formula  symmetry  functional  E_f [eV atom⁻¹]
tetragonal Zn₂Be₇S₈  P4̄m2  ML-r2SCAN  -1.02